# Neural-network predictions for real and hypothetical materials (not first-principles results)

1. PdF2Cl2 [P2/c, monoclinic]: ML-HSE06 hybrid DFT estimated band gap 1.90 eV
2. a-(Na2O)0.342(HfO2)0.658: ML-r²SCAN+rVV10 (remark: a learned potential made the glass) volumetric mass density 6.48 g/cm³
3. Sc5Ti3(10-10) [P63/mcm, hexagonal]: ML-r2SCAN meta-GGA surface energy γ 1.38 J/m2
4. YMgPtGe2 [I-4m2, tetragonal]: ML-r2SCAN meta-GGA shear modulus 56 GPa
5. Ca3Cu4Si2 [P42/mmc, tetragonal]: ML-DFT (PBEsol) intrinsic resistivity at 300 K 26.8 micro-ohm cm
6. Cs2HfCl4F2 [C2/m]: ML-r²SCAN+rVV10 average electron effective mass 2.74 m0
7. AgBi2RhO6 [R3, rhombohedral]: ML-r2SCAN meta-GGA average electron effective mass 1.31 m0
8. BaBi2Sb2O [P4/mmm, tetragonal]: ML-HSE06 hybrid DFT estimated band gap 0.00 eV
9. TaMg3 [Cmcm]: ML-r2SCAN meta-GGA (remark: without LO-TO splitting) highest Γ-point phonon frequency 301 1/cm
10. SrAl2Te4 [I422, tetragonal], Te_{Al}, at the chemical potential limit most favorable to the defect: ML-r²SCAN with HSE06 band edges (remark: further charges may be stable) midgap formation energy 1.77 eV
11. two-layer BiSbTe3 slab: ML-r²SCAN+rVV10 (remark: this method failed a lab check) interlayer separation energy 0.308 J/m2
12. Ba8AcRh7F40(1-10) [P-1, triclinic]: ML-r2SCAN meta-GGA valence band maximum below the vacuum level 5.36 eV